Estimates for ideal, clean interfaces

When Hf(0001) on ZnF2(110) (rutile structure) is calculated with ML-estimated r2SCAN+rVV10 (remark: this method failed a lab check: a work of adhesion's change between two substrates), the ideal work of separation (W_sep) is 1.94 J m-2.